# Values estimated by a neural network for possibly hypothetical materials (not first-principles results)

[ML-r2SCAN shifted to the HSE06 gap] KLiPdF6 (space group C2/m): refractive index at long wavelengths = 1.59
[ML-r2SCAN shifted to the HSE06 gap] Ca3Ti2SnN6 (space group No. 12): refractive index at long wavelengths = 2.9
[ML-r2SCAN shifted to the HSE06 gap] Pb(CO3)2 (space group No. 14): refractive index at long wavelengths = 1.9
[ML-r2SCAN+rVV10 shifted to the HSE06 gap] C6H8F2N4S2 (space group No. 14): refractive index at long wavelengths = 1.8
[ML-r2SCAN+rVV10 shifted to the HSE06 gap] In7Te10 (space group No. 155): refractive index at long wavelengths = 2.9
[ML-r2SCAN+rVV10 shifted to the HSE06 gap] ScNbBrF9 (space group Fmmm): refractive index at long wavelengths = 1.56
[ML-r2SCAN+rVV10 shifted to the HSE06 gap] KZnCl3 (space group No. 36): refractive index at long wavelengths = 1.7
[ML-r2SCAN+rVV10 shifted to the HSE06 gap] C10H8MnO6 (space group C2/c): refractive index at long wavelengths = 1.7
[ML-r2SCAN+rVV10 shifted to the HSE06 gap] B26H32N2 (space group No. 2): refractive index at long wavelengths = 1.8
[ML-r2SCAN shifted to the HSE06 gap] ZnPuF6 (space group P-1): refractive index at long wavelengths = 1.53
[ML-r2SCAN+U shifted to the HSE06 gap] Li2Mn(TaO3)(PO4) (space group No. 11): refractive index at long wavelengths = 1.8
[ML-r2SCAN+U shifted to the HSE06 gap] FeWF6 (space group No. 2): refractive index at long wavelengths = 1.6
[ML-r2SCAN shifted to the HSE06 gap] CsCaScF6 (space group No. 74): refractive index at long wavelengths = 1.44
[ML-r2SCAN shifted to the HSE06 gap] ScSiBO5 (space group No. 144): refractive index at long wavelengths = 1.7
[ML-r2SCAN+rVV10 shifted to the HSE06 gap] Sr2PoF2 (space group No. 139): refractive index at long wavelengths = 2.2
[ML-r2SCAN shifted to the HSE06 gap] ordered Ga0.2Al0.8N (space group No. 186): refractive index at long wavelengths = 2.0